Provenance: each value below was estimated by a machine-learned model emulating the named method, and none was calculated or measured. Some random noise has been added.

As for the H interstitial at an interface site in the TiSi/Ge(110) stack (remark: an idealized interface), the interfacial dopant segregation energy with surrogate r2SCAN comes out at -1.21 eV.
For a substitutional Be atom located at the Ge(110)/HfGe (FeB type) boundary (remark: an idealized interface), the bulk-to-interface segregation energy at the surrogate r2SCAN level of theory is -0.50 eV.
Q: What is the surrogate r2SCAN interface segregation energy for a single S interstitial at the interface that SiGe(001) forms with Re (hcp) (remark: an idealized interface)? A: -3.54 eV.
Within surrogate r2SCAN, the interface segregation energy for Mg on a host lattice site located at the Si(001)/Hf3Si2 boundary (remark: an idealized interface) comes to -2.4 eV.
The value we adopt for the surrogate r2SCAN segregation energy (negative when the best interface site is more stable than a site inside the semiconductor) of the S_Ge substitutional defect at the interface of Ge(001) with an overlayer of GdSi (remark: an idealized interface) is -7.1 eV.
Method: surrogate r2SCAN; property: solute segregation energy (energy with the dopant at its preferred interface site less that with it in the semiconductor); structure: the Sn_Si substitutional defect at the boundary between SiGe(001) and a film of Y3Si5 (remark: an idealized interface); value: -0.2 eV.
